crystal & space group & case & theory & remark & result \\
\hline
Ba6P2Se3 & C2/m & neutral Se vacancy, Se-rich & ML-r2SCAN+rVV10 & - & formation energy 4.73 eV \\
In$_{4}$Zn$_{2}$Li$_{2}$La$_{3}$ & Pmmm & - & ML-r²SCAN & - & bulk modulus 51.0 GPa \\
BL CrTe$_{3}$ & - & - & ML-r2SCAN+rVV10 & this method failed a lab check & work of separation W$_{sep}$ 0.417 J/m^2 \\
CuIr$_{2}$La & Pnma & (010) surface & ML-r²SCAN & - & WF 3.68 eV \\